Estimates, from a fitted model

The room-temperature ML-estimated heat of formation of MoBr₄ comes to -0.68 eV/atom.
The room-temperature ML-estimated heat of formation of CdZrN2 comes to -0.98 eV/atom.
The room-temperature ML-estimated heat of formation of Mn₂₄La₅ comes to -0.08 eV/atom.
The room-temperature ML-estimated heat of formation of Cu₈GeO₆ comes to -0.80 eV/atom.
The room-temperature ML-estimated heat of formation of SnCoNa₂F₈ comes to -2.69 eV/atom.
The room-temperature ML-estimated heat of formation of Sn₂K₂ClF₇ comes to -2.61 eV/atom.
The room-temperature ML-estimated heat of formation of LaNaCs₂F₆ comes to -3.56 eV/atom.
The room-temperature ML-estimated heat of formation of EuOF comes to -3.52 eV/atom.